Every entry in this file is a machine-learned estimate of what the listed functional would return, not a calculated or measured result. Some random noise has been added.

If you need the segregation energy (energy change on moving the dopant from inside the semiconductor to its most stable interface site) for the P_Ge substitutional defect at an interface site in the Y3Si5/Ge(001) stack (remark: an idealized interface), ML-predicted r²SCAN gives about -1.8 eV.
Question: For the N_Si substitutional defect at the junction of Y2Au (relaxed from COD 2018284) and SiGe(110) (remark: an idealized interface), what is the segregation energy (negative when the best interface site is more stable than a site inside the semiconductor) in ML-predicted r²SCAN? Answer: -4.70 eV.
Note on a single zirconium interstitial where Yb meets Ge(110) (remark: an idealized interface): segregation energy (best interface site versus semiconductor bulk, negative values favour pile-up) with ML-predicted r²SCAN is -1.8 eV.
For arsenic at a site normally held by Si sitting between the Y3Si5 film and the SiGe(001) surface (remark: an idealized interface), the segregation energy (final minus initial energy as the dopant leaves the semiconductor interior for the best interface site) expected from ML-predicted r²SCAN is -1.14 eV.
The segregation energy (negative when the best interface site is more stable than a site inside the semiconductor) that ML-predicted r²SCAN assigns to a single sodium interstitial at the buried interface of PtSn (relaxed from COD 1539840)-covered Si(110) (remark: an idealized interface) is about -1.4 eV.
Property: interface segregation energy (referenced to the dopant inside the semiconductor, negative if the best interface site attracts it); system: arsenic at a site normally held by Si placed at the Ir2Si-on-Si(110) interface (remark: an idealized interface); ML-predicted r²SCAN value: about -0.54 eV.
We consider a single beryllium atom replacing Si at the buried interface of NbAu2-covered Si(111) (remark: an idealized interface), for which the ML-predicted r²SCAN interfacial segregation energy is about -1.2 eV.
Result for a single boron atom replacing Si at the buried interface of Zr5Si3-covered Si(111) (remark: an idealized interface), ML-predicted r²SCAN level, segregation energy (minimum dopant energy over interface sites minus its energy within the semiconductor): about -1.20 eV.
Turning to an extra chromium atom between lattice sites at the buried interface of Nb6C5 (relaxed from COD 1536531)-covered Si(111) (remark: an idealized interface), the ML-predicted r²SCAN dopant segregation energy (best interface site relative to the semiconductor interior, negative if the interface is preferred) amounts to -1.9 eV.
Result for the LaZn/Si(001) heterointerface hosting sulfur on the Si sublattice (remark: an idealized interface), ML-predicted r²SCAN level, energy of segregation (dopant at the optimal interface site minus dopant in the semiconductor): -4.44 eV.
When the a-Hf2La2O7/Si(001) interface with zinc occupying one Si site (remark: an idealized interface; a learned potential made the glass) is treated with ML-predicted r²SCAN, the interfacial segregation energy (energy at the preferred interface site, taking the semiconductor interior as zero) is 0.7 eV.
ML-predicted r²SCAN dopant segregation energy (best interface site relative to the semiconductor interior, negative if the interface is preferred) for Co (hcp) on SiGe(110) with substitutional tellurium at the interface (remark: an idealized interface): -1.9 eV.
We consider an interstitial vanadium atom at the interface between a-Al2O3 and Si3Ge(001) (remark: an idealized interface; a learned potential made the glass), for which the ML-predicted r²SCAN interface segregation energy (lowest-energy interface site minus semiconductor bulk site) is -0.95 eV.
For interstitial ruthenium in the interfacial region of a-Y0.6B0.4O1.5/Si(001) (remark: an idealized interface; a learned potential made the glass), ML-predicted r²SCAN gives the best-site segregation energy (interface minus semiconductor interior) as -0.3 eV.
